{"compound": "YGa/InGaP2(001) interface", "method": "ML-r2SCAN with HSE06 band edges", "remark": "this method failed a lab check", "n-SBH [eV]": 0.57}
{"compound": "Pd2Se14VZr5", "space_group": "Amm2, no. 38", "method": "ML-r2SCAN, quasi-harmonic to first order", "mean linear thermal expansion coefficient at 300 K from r2SCAN [×10⁻⁶ K⁻¹]": 11.7}
{"compound": "bilayer Bi2Te3", "method": "ML-r2SCAN+rVV10", "remark": "this method failed a lab check", "W_sep [J/m2]": 0.301}
{"compound": "a-Ge-Se-Te-As (29 at.% Se, 25 at.% Te and 16 at.% As, balance Ge)", "method": "ML-r2SCAN+D3", "remark": "a learned potential made the glass", "estimated energy gap excluding band tails [eV]": 1.20}
{"compound": "NiCo6Zn5", "space_group": "Cmmm", "method": "ML-r²SCAN", "remark": "without LO-TO splitting", "ω_max(Γ) [1/cm]": 280}
{"compound": "Nb2O7Sr2", "space_group": "Im-3, no. 204", "method": "ML-r²SCAN", "estimated band gap Eg [eV]": 2.37}
{"compound": "Fm-3m HoS(100)/Pnma SnS(100) stack, lattice match 2", "method": "ML-r2SCAN+rVV10", "remark": "this method failed a lab check", "ideal work of separation [J/m2]": 0.82}
{"compound": "Bi2Cd2Rb", "space_group": "P4/nmm, no. 129", "method": "ML-r2SCAN+rVV10", "rigidity modulus [GPa]": 11.5}
{"compound": "(21-1) O6Sn5 surface", "space_group": "P2_1/c, no. 14", "method": "ML-RPBE", "RPBE-calculated oxygen adsorption energy ΔE_O* [eV]": 1.72}
{"compound": "B2Be2FLaO6", "space_group": "Pmn2_1, no. 31", "method": "ML-r²SCAN", "high-frequency dielectric constant ε∞ (r2SCAN)": 3.22}
{"compound": "a-HfO2 with a crystalline Nb3TaN4 metal gate, with 7 O/nm² at the interface", "method": "ML-r²SCAN", "remark": "a learned potential made the glass; this method failed a lab check", "metal gate effective work function [eV]": 5.25}
{"compound": "PbSnO3/PbZrxSn1−xO3 (x = 0.5) heterostructure, strained to PbZr0.5Ti0.5O3 (001)", "method": "an ML model of a dielectric-dependent hybrid with spin–orbit coupling", "remark": "this method failed a lab check", "conduction band offset of PbZr0.5Sn0.5O3 with respect to PbSnO3 [eV]": 0.50}
{"compound": "a-Te-Sb-Ga-Se (15 at.% Sb, 8 at.% Ga and 8 at.% Se, balance Te)", "method": "ML-r2SCAN+D3", "remark": "a learned potential made the glass", "formation energy per atom (ΔEf) [eV/atom]": -0.04}
{"compound": "Li5O5Ta", "space_group": "C2/m, no. 12", "system": "sulfur at an interstitial site (S_i), growth conditions giving the lowest defect formation energy", "method": "ML-r2SCAN with HSE06 band edges", "remark": "further charges may be stable", "E_form (EF at midgap) [eV]": 3.39}
{"compound": "ordered Ba0.875Ca0.125Ta4O11", "space_group": "P312, no. 149", "method": "ML-r²SCAN", "low-frequency dielectric constant": 22.8}
{"compound": "a-S-Se-Ge (25 at.% Se and 18 at.% Ge, balance S)", "method": "an ML model of a learned potential", "mass density [g cm⁻³]": 2.77}